Surrogate-model predictions

With ML-estimated r2SCAN+rVV10, we obtain for a film of trigonal tantalum hemicarbide (0001) on CrB-type tantalum monoboride (111) an interface separation energy of 5.9 J/m^2.

With ML-estimated r2SCAN+rVV10, we obtain for a film of tetragonal Nb3B2(100) on hexagonal zinc(0001) an interface separation energy of 3 J/m^2.

With ML-estimated r2SCAN+rVV10, we obtain for the CuAu(101)/titanium dioxide (101) (rutile structure) interface (remark: this method failed a lab check: a work of adhesion's change between two substrates) a work of interfacial separation per unit area of 0.8 J/m^2.

Calculations on a film of fcc lead(111) on hexagonal CaAgP(0001) with ML-estimated r2SCAN+rVV10 (remark: this method failed a lab check: work of separation) yield an interface separation energy of 0.8 J/m^2.

With ML-estimated r2SCAN+rVV10, we obtain for a film of C40 niobium digermanide (0001) on hexagonal sodium arsenide (10-10) (remark: this method failed a lab check: work of separation) an interface separation energy of 1 J/m^2.

With ML-estimated r2SCAN+rVV10, we obtain for a film of tetragonal niobium phosphide (001) on monoclinic Pt5Se4(001) an interface separation energy of 3 J/m^2.

With ML-estimated r2SCAN+rVV10, we obtain for a film of rhombohedral gallium fluoride (10-14) on cubic potassium hexachlorostannate (110) an interface separation energy of 0.6 J/m^2.

With ML-estimated r2SCAN+rVV10, we obtain for Pbcn W2C(010) on Fm-3m SnTe(111) (remark: this method failed a lab check: work of separation) an interface separation energy of 2.2 J/m^2.

With ML-estimated r2SCAN+rVV10, we obtain for a film of monoclinic hafnium triselenide (001) on orthorhombic potassium aurate (011) an interface separation energy of 0.3 J/m^2.

With ML-estimated r2SCAN+rVV10, we obtain for Pm-3m HfRu(110) on Pbcn Mo2C(010) an interface separation energy of 4.4 J/m^2.

Calculations on a film of tin selenide (100) (Pnma) on trigonal BaMg2Bi2(10-11) with ML-estimated r2SCAN+rVV10 yield an interface separation energy of 0.5 J/m^2.

Calculations on Im-3m Mo(111) on R-3m SrUO4(01-12) with ML-estimated r2SCAN+rVV10 (remark: this method failed a lab check: work of separation) yield an interface separation energy of 2.3 J/m^2.

Calculations on a film of cubic SrTl(100) on hexagonal beryllium oxide (11-20) with ML-estimated r2SCAN+rVV10 (remark: this method failed a lab check: work of separation) yield an interface separation energy of 0.7 J/m^2.

With ML-estimated r2SCAN+rVV10, we obtain for Fd-3m YPt2(110) on Pm-3m VTc(111) an interface separation energy of 4.3 J/m^2.

With ML-estimated r2SCAN+rVV10, we obtain for a film of L12 ThRh3(111) on rhombohedral La4Ti3O12(0001) (remark: this method failed a lab check: work of separation) an interface separation energy of 2 J/m^2.

Calculations on a film of C15 HfMo2(110) on hexagonal Pt2Ge(10-10) with ML-estimated r2SCAN+rVV10 yield an interface separation energy of 5 J/m^2.

Calculations on a film of tetragonal CoPt(001) on scheelite calcium tungstate (001) with ML-estimated r2SCAN+rVV10 (remark: this method failed a lab check: work of separation) yield an interface separation energy of 1.4 J/m^2.

Calculations on Pm-3m NdZn(110) on P42/nmc HfO2(101) with ML-estimated r2SCAN+rVV10 (remark: this method failed a lab check: work of separation) yield an interface separation energy of 1.3 J/m^2.

Calculations on a film of α-MoGe2(001) on hexagonal titanium diboride (0001) with ML-estimated r2SCAN+rVV10 yield an interface separation energy of 4.7 J/m^2.

Calculations on a film of hexagonal beryllium oxide (10-10) on tetragonal K2MgH4(001) with ML-estimated r2SCAN+rVV10 yield an interface separation energy of 0.3 J/m^2.

With ML-estimated r2SCAN+rVV10, we obtain for Pm-3m VTc(111) on Fm-3m TiN(100) an interface separation energy of 2.7 J/m^2.

Calculations on the titanium aluminide (101)/ditantalum silicide (101) (CuAl2 type) interface with ML-estimated r2SCAN+rVV10 (remark: this method has passed no lab check, and failed one on pairs that react) yield a work of interfacial separation per unit area of 3.7 J/m^2.

Calculations on a film of rhombohedral antimony(0001) on hexagonal molybdenum ditelluride (0001) with ML-estimated r2SCAN+rVV10 (remark: this method failed a lab check: work of separation) yield an interface separation energy of 0.3 J/m^2.

Calculations on a film of orthorhombic distrontium silicide (010) on orthorhombic BaCu2Se2(001) with ML-estimated r2SCAN+rVV10 yield an interface separation energy of 2.3 J/m^2.